Machine-learning estimates, not calculations

I4/mmm In(001) on I4/mmm Na2HgO2(110) by ML-estimated r2SCAN+rVV10 (remark: this method failed a lab check: work of separation) → work of separation 0.56 J/m²
Hf3Ge2(111) [P4/mbm]/Ta2Si(101) [I4/mcm] interface by ML-estimated r2SCAN+rVV10 → work of separation 3.56 J/m²
ZrGe2(010) [Cmcm]/Cu2GeSe3(010) [Cc] interface by ML-estimated r2SCAN+rVV10 (remark: this method failed a lab check: work of separation) → work of separation 1.83 J/m²
ZrS3(001) [P2_1/m]/Ga2O3(01-12) [R-3c] interface by ML-estimated r2SCAN+rVV10 → work of separation 0.38 J/m²
P4/mbm Nb3Si2(100) on Pm-3m HoTl(100) by ML-estimated r2SCAN+rVV10 → work of separation 3.41 J/m²
CuAu(101)/PbWO4(001) by ML-estimated r2SCAN+rVV10 (remark: this method failed a lab check: a work of adhesion's change between two substrates) → work of separation 0.63 J/m²
Y(0001)/Ta-terminated tungsten carbide-type TaN(10−11) by ML-estimated r2SCAN+rVV10 (remark: this method has passed no lab check, and failed one on pairs that react) → work of separation 3.1 J/m²
La(001)/Ti2N(101) by ML-estimated r2SCAN+rVV10 (remark: this method has passed no lab check, and failed one on pairs that react) → work of separation 2.45 J/m²
V(110) [Im-3m]/PtS2(0001) [P-3m1] interface by ML-estimated r2SCAN+rVV10 (remark: this method failed a lab check: work of separation) → work of separation 2.93 J/m²
LaInO3(110) [Pnma]/MgNb2O6(100) [Pbcn] interface by ML-estimated r2SCAN+rVV10 → work of separation 1.77 J/m²
Pm-3m YZn(100) on I-42d CuInTe2(103) by ML-estimated r2SCAN+rVV10 (remark: this method failed a lab check: work of separation) → work of separation 2.32 J/m²
P4/mmm TiAl(001) on P63mc CuI(0001)B by ML-estimated r2SCAN+rVV10 (remark: this method failed a lab check: work of separation) → work of separation 1.91 J/m²
B(10-11) [R-3m]/Bi2Te3(0001) [R-3m] interface by ML-estimated r2SCAN+rVV10 → work of separation 1.49 J/m²
I4/mmm Na2HgO2(001) on Pa-3 MgTe2(100) by ML-estimated r2SCAN+rVV10 → work of separation 0.23 J/m²
Fm-3m NdS(100) on P-3m1 CaMg2Sb2(0001) by ML-estimated r2SCAN+rVV10 (remark: this method failed a lab check: work of separation) → work of separation 0.82 J/m²
Ru(10-11) [P6_3/mmc]/Pd7Se2(100) [P2_1/c] interface by ML-estimated r2SCAN+rVV10 → work of separation 3.66 J/m²
MnPt(101) [P4/mmm]/Pt(111) [Fm-3m] interface by ML-estimated r2SCAN+rVV10 → work of separation 4.37 J/m²
NbN(10-10) [P-6m2]/Li2O(111) [Fm-3m] interface by ML-estimated r2SCAN+rVV10 (remark: this method failed a lab check: work of separation) → work of separation 0.82 J/m²
P63/mmc Ti3AlC2(0001) on Fm-3m YB12(100) by ML-estimated r2SCAN+rVV10 → work of separation 4.91 J/m²
ScB2(0001) [P6/mmm]/YSi2(11-20) [P6/mmm] interface by ML-estimated r2SCAN+rVV10 → work of separation 3.28 J/m²
Zr(0001) [P6_3/mmc]/La2Si2O7(011) [P2_1/c] interface by ML-estimated r2SCAN+rVV10 (remark: this method failed a lab check: work of separation) → work of separation 1.33 J/m²
BaAg5(10-10) [P6/mmm]/PdCoO2(01-12) [R-3m] interface by ML-estimated r2SCAN+rVV10 → work of separation 1.81 J/m²
SrSn(010) [Cmcm]/MgB2(10-11) [P6/mmm] interface by ML-estimated r2SCAN+rVV10 → work of separation 1 J/m²
Tb(10-10) [P6_3/mmc]/TiAl3(112) [I4/mmm] interface by ML-estimated r2SCAN+rVV10 → work of separation 2.52 J/m²
P-3m1 Ta2C(0001) on Fd-3m NdMg2(111) by ML-estimated r2SCAN+rVV10 → work of separation 3.05 J/m²
Ga(111) [Cmce]/CuAlS2(110) [I-42d] interface by ML-estimated r2SCAN+rVV10 (remark: this method failed a lab check: work of separation) → work of separation 0.79 J/m²
Pm-3m CoAl(110) on R-3m PtCoO2(01-12) by ML-estimated r2SCAN+rVV10 → work of separation 2.98 J/m²
CaSO4(001) [Cmcm]/BaGeF6(11-20) [R-3m] interface by ML-estimated r2SCAN+rVV10 → work of separation 0.44 J/m²
NbSi2(10-11) [P6_222]/ZrB2(10-11) [P6/mmm] interface by ML-estimated r2SCAN+rVV10 → work of separation 3.59 J/m²
PbBr2(001) [Pnma]/AgI(111)A [F-43m] interface by ML-estimated r2SCAN+rVV10 → work of separation 0.3 J/m²
Ac(100) [Fm-3m]/TbHg(100) [Pm-3m] interface by ML-estimated r2SCAN+rVV10 → work of separation 2.05 J/m²
PrPt2(111) [Fd-3m]/InSe(0001) [P-6m2] interface by ML-estimated r2SCAN+rVV10 (remark: this method failed a lab check: work of separation) → work of separation 1.27 J/m²